Properties predicted by machine learning for known or invented materials (not simulated directly)

crystal  symmetry  functional  estimated band gap [eV]
RbSnF3  P21/c  ML-r2SCAN+D4  3.94
Bi2TaO5  P2/c  ML-r2SCAN+rVV10  0.00
Y2NiPt2  Immm  ML-r²SCAN  0.00
CeSc5Fe2  Pm  ML-r²SCAN  0.00
CsLiBaSrH6  F-43m  ML-r²SCAN  2.74
CuGaAlF7  Imma  ML-r²SCAN  1.44
Mg15CdFe49B7W7  R-3m  ML-r²SCAN  0.00
La4Nb2In3C3  C2/c  ML-r²SCAN  0.00